1. Cu2GeO4 (space group Pnma): ML-PBE0 electronic permittivity 3.79
2. LuF₃ (space group No. 4): ML-r2SCAN0 static dielectric constant 8.2